Predictions of a model fitted to DFT for possibly hypothetical materials (not simulated directly)

tetragonal La$_4$TiZn$_4$Ni$_7$ [P4$_2$/mcm] / ML-r2SCAN / interband contribution to ε$_2$ at 1 eV: 35.2
monoclinic Pd(SO$_3$)$_2$ [P2$_1$/c] / ML-r2SCAN / intensity of the strongest IR band: 2069 km/mol